Estimates for ideal, clean interfaces

{"formula": "Ba(110)/B-terminated rhenium diboride-type ReB2(0001)", "xc": "surrogate r2SCAN+rVV10", "remark": "this method has passed no lab check, and failed one on pairs that react", "interface separation energy [J m⁻²]": 2.35}
{"formula": "C15 ScNi2(111)/hexagonal Co(10-11)", "xc": "surrogate r2SCAN+rVV10", "work of separation per unit area [J m⁻²]": 4.06}